YMg₂Au₄Ga (space group R-3m, no. 166) / ML-DFT (r2SCAN) / Im(ε) at 633 nm: 22.4